Estimates, from a fitted model

ML-estimated highest optical phonon frequency [cm⁻¹]
Si0.4P0.6 527
CoBi2HO4 1481
BaIr0.17Rh0.83O3 672
LiGeSN 716
LiCuC2 1973
NaCuS2O8 1286
V5Te8 256
Rb2GeP2 423
RbLiPt2F13 617
CsCdCO3F 1462
Ca2CdWO6 809
RbTb2YO5 640
ordered Rb0.5Li3.5CoO3 740
PdAlSi 375
K2La2Ru3O10 716
Na3NbO8 878
I-43m NbS4Tl3 416
EuBrO3 694
P2_12_12_1 CuBr2O6 930
KPrI4 149
HBrF6 1404
Ag1.9Rb0.1Zn3TiO8 684
DyP3Ir3NClO13 1235
Sm6S4BrN3 508
GdCoO3 669
Sb1.98Mn0.02Se3 217
Zn2Ge0.99Se0.01O4 817
gadolinium(II) oxide 293
Mo0.6PbW0.4O4 938
CaIr0.81Pt0.19O3 685
CsTe2Br 164
HgNaSb 160